ML estimates for possibly hypothetical materials (not simulated directly):

Calculations on the interface of MgS with Al0.6875Ga0.3125As (substrate: In0.15Ga0.85As(001)) with ML-HSE06 + SOC (remark: this method failed a lab check) yield an Ec(Al0.6875Ga0.3125As) - Ec(MgS) of -0.11 eV. With ML-r2SCAN+rVV10, we obtain for FrCuPuSe3 (Cmcm) an electron band mass of 8.4 m₀. Calculations on O vacancy diffusion in Ti2InLiO6 (R32, rhombohedral) (ion charge: -2, path: the easiest) with ML-HSE06 on a learned potential's paths yield a migration energy of 0.77 eV. Calculations on Ir5ZnNb6 (Immm, orthorhombic) with ML-r²SCAN yield an intraband plasma frequency of 5.73 eV.